Machine-learning estimates, not calculations

At the ML-predicted r²SCAN+rVV10 level, hexagonal pentatitanium trisilicide (10-10) on a tetragonal Zr5Te4(110) substrate shows a work of separation W_sep of 2.3 J/m^2.
According to ML-predicted r²SCAN+rVV10, trigonal Co2AlSi2(0001) on an orthorhombic silver sulfate (001) substrate (remark: this method failed a lab check: work of separation) has a work of separation W_sep of 1.4 J/m^2.
At the ML-predicted r²SCAN+rVV10 level, cubic sodium(110) on an orthorhombic germanium monosulfide (100) substrate (remark: this method failed a lab check: work of separation) shows a work of separation W_sep of 0.6 J/m^2.
At the ML-predicted r²SCAN+rVV10 level, cubic LaNi2(111) on a tetragonal hafnium oxide (100) substrate (remark: this method failed a lab check: work of separation) shows a work of separation W_sep of 1.8 J/m^2.
According to ML-predicted r²SCAN+rVV10, hexagonal ruthenium(0001) on a tetragonal yttrium orthovanadate (100) substrate (remark: this method failed a lab check: work of separation) has a work of separation W_sep of 1.1 J/m^2.
At the ML-predicted r²SCAN+rVV10 level, P4/mmm FeNi(100) on C2/m AlNbO4(001) (remark: this method failed a lab check: work of separation) shows a work of separation W_sep of 1 J/m^2.
According to ML-predicted r²SCAN+rVV10, R-3m RbTmS2(10-11) on P4/mmm K2PtCl4(111) has a work of separation W_sep of 0.5 J/m^2.
At the ML-predicted r²SCAN+rVV10 level, hexagonal cobalt(0001) on a cubic lithium(100) substrate shows a work of separation W_sep of 2.1 J/m^2.